| formula | space group | system | functional | remark | result |
|---|---|---|---|---|---|
| Be₄P₄Si | P-43m | - | ML-r²SCAN | - | predicted band gap 0.5 eV |
| MoN₃Sc(10-3) surface | P2₁/m | from the bulk band edges | ML-HSE | - | ionization energy 6.3 eV |
| PaAg | P4/nmm | - | ML-GGA-PBEsol | - | phonon-limited resistivity at 300 K 21 μΩ cm |
| amorphous Sn₂₄Te₇₆ | - | - | ML-r2SCAN+rVV10 | a learned potential made the glass | formation energy 0.0 eV/atom |
| Ba₂FeO₆Pa | Fm-3m | - | ML-r2SCAN+U | - | electron effective mass 13 electron masses |
| Ta | P6/mmm | dilute Al impurity | ML-r²SCAN | - | heat of solution from its element -0.6 eV |
| Pm-3m PrHg(111)/R-3 MnTiO₃(01-12) stack | - | - | ML-r2SCAN+rVV10 with HSE06 band edges | this method failed a lab check; 4f levels left out | electron barrier 0.8 eV |
| MgO₉Sr₃Ta₂ | P-3m1 | - | ML-r²SCAN | - | shear modulus 96 GPa |
| MnGa2FeCo2O9 | Cc | - | ML-r²SCAN | - | electron effective mass 6 electron masses |
| Mg₅O₆Zn | C2/m | neutral vacant O site, at the O-rich extreme | ML-r²SCAN | - | formation energy 6.3 eV |
| BeHg₄Se₅ | I-4 | Li substituting for Hg | ML-r2SCAN+rVV10 with HSE06 band edges | further charges may be stable | transition level above valence band (0/-1) 0.0 eV |
| Co4NiSi | P4/mcc | - | ML-r²SCAN | - | predicted band gap 0.0 eV |
| Co₄Ge₇Zr₄ | I4/mmm | vacancy-mediated Ge self-diffusion, path: the easiest | ML-r2SCAN on a learned potential's paths | - | migration barrier 1.2 eV |
| LaPd₅ on Ga₂AsSb(110) | - | - | ML-r2SCAN with HSE06 band edges | this method failed a lab check | electron barrier 0.2 eV |
| Fddd Sc2S3(001) on Imma MgB7(011) | - | - | ML-r2SCAN+rVV10 with HSE06 band edges | - | valence offset (film less substrate) -0.7 eV |
| P-3m1 CaO₂H₂(0001) with a Pm-3m TaIr₃(111) overlayer | - | - | ML-r2SCAN+rVV10 | this method failed a lab check | work of separation 0.7 J/m² |